Surrogate-model predictions

Pt3Sn(111)/SrHfO3(001) (orthorhombic perovskite type) stack / ML-r²SCAN+rVV10 (remark: this method failed a lab check: a work of adhesion's change between two substrates) / interface separation energy: 1.16 J/m^2
Fd-3m MgCu2(100) on P-3m1 SrZn2P2(0001) / ML-r²SCAN+rVV10 (remark: this method failed a lab check: work of separation) / work of separation per unit area: 1.66 J/m^2